Estimates, from a fitted model

For each compound: ML-estimated bandgap [eV]; ML-estimated polycrystalline Young's modulus [gigapascals]; ML-estimated highest phonon frequency [cm⁻¹]; ML-estimated mean atomic volume [Å³]
La3AlO6 [No. 36]: 5.7, 140, 729, 15.47
Na2ZnGe0.8Si1.2Se6: 2.6, 33, 460, 25.6
Ag2HgSnTe4: 0.33, 37, 183, 32.4
In2Al(AsO4)3: 4.2, 100, 979, 12.63
Dy4SnSe4O4: 1.2, 100, 536, 19.15
Ga0.92Al0.08Sb: 0.8, 80, 306, 28.5
Ca2PrRuO6: 1.3, 160, 723, 13.08
TmP0.94V0.06O4: 5.3, 170, 1103, 11.83
LiPSe2: 1.5, 38, 435, 21.0
La3Cu0.9Ag0.1GeSe7: 2.0, 73, 273, 25.3
Ca0.99La0.01SnO3: 4.6, 210, 728, 12.40
TlGa0.9In0.1Te2: 1.0, 35, 224, 30.6
Ag2Cs8Fe5O16Zr2: 2.4, 64, 742, 18.94
CuI2: 1.5, 23, 184, 32.1
RbPWO6: 3.7, 110, 1273, 14.79
Eu8Sn4S15: 1.7, 56, 317, 25.9
Ge6SiO8: 3.3, 63, 915, 15.96
Tl2TiCu2S4: 1.6, 50, 421, 21.8
Cs2AgBiBr5.5Cl0.5: 2.3, 23, 195, 35.8
Sr3Bi1.06H0.0485N0.9215O0.05: 0.9, 90, 324, 28.4
Na2Cd(SnO3)2: 3.4, 130, 680, 12.87
CsCl0.97F0.03: 8.2, 23, 116, 35.7
BaAl2Fe2O7: 3.0, 110, 910, 14.31
CsH3(SO3)2: 6.6, 19, 2307, 14.54